compound & space group & system & method & remark & result \\
\hline
amorphous Sb65Ag3Se16Te16 & - & - & ML-r²SCAN+rVV10 & a learned potential made the glass & material density 6.0 g/cm³ \\
TiYO$_{2}$ & R$\bar{3}$m & (01$\bar{1}$2) surface plane & an ML model of the study of adsorption in HSE06 (starting from r²SCAN+rVV10's structures) & - & DFT-HSE06 adsorption energy of atomic sulfur -2.7 eV \\